La5TmO8(BrO3)2 (P-1) | ML-HSE06 (remark: 4f levels left out) | predicted band gap: 4.27 eV
SbB15Se16 (P4212, no. 90) | ML-HSE06 | predicted band gap: 1.86 eV
Mn2CaO4 (P-6, no. 174) | ML-HSE06 | predicted band gap: 2.97 eV
KNaS2H2 (I4/m, no. 87) | ML-HSE06 | predicted band gap: 4.59 eV
Ca5Au2 (C2/c) | ML-HSE06 | predicted band gap: 0.00 eV
BaCu3Sn4WO15 (P-1) | ML-HSE06 | predicted band gap: 3.39 eV
NaAsS2 (R-3, no. 148) | ML-G0W0 with spin-orbit coupling | predicted band gap: 3.27 eV
Sr7Zr4O15 (C2/c) | ML-HSE06 | predicted band gap: 5.14 eV
Ru2Al2CaCd3O12 (P42/nnm, no. 134) | ML-HSE06 | predicted band gap: 2.02 eV
double perovskite barium indium niobate | ML-evGW0 | predicted band gap: 5.93 eV
BeNpNa6Ba3O11 (P21/m, no. 11) | ML-HSE06 | predicted band gap: 2.93 eV
UCr2Se6 (C2/m, no. 12) | ML-HSE06 | predicted band gap: 0.19 eV